(112) AgPdCa₆ surface [I4/mmm]
functional: ML-RPBE
COOH adsorption energy using the revised PBE functional of Hammer, Hansen and Nørskov: -1.95 eV

tantalum pentoxide (Ta₂O₅) [I4₁/acd]
functional: ML-r2SCAN+U
E_form: -3.11 eV atom⁻¹

In₀.₅₆₂₅Al₀.₄₃₇₅As₀.₁₂₅P₀.₈₇₅/Ga₀.₅₆₂₅Al₀.₄₃₇₅As heterostructure, coherently strained to (001)-oriented GaP
functional: ML-HSE06 with spin–orbit coupling
remark: this method failed a lab check
valence band offset of In₀.₅₆₂₅Al₀.₄₃₇₅As₀.₁₂₅P₀.₈₇₅ with respect to Al₀.₄₃₇₅Ga₀.₅₆₂₅As: -0.37 eV

GaSb₀.₉₃₇₅As₀.₀₆₂₅/CdSe heterostructure, coherently strained to (001)-oriented In₀.₆₈₇₅Ga₀.₃₁₂₅As
functional: ML-HSE06 with spin–orbit coupling
remark: this method failed a lab check
conduction band offset of CdSe with respect to GaAs₀.₀₆₂₅Sb₀.₉₃₇₅: -0.77 eV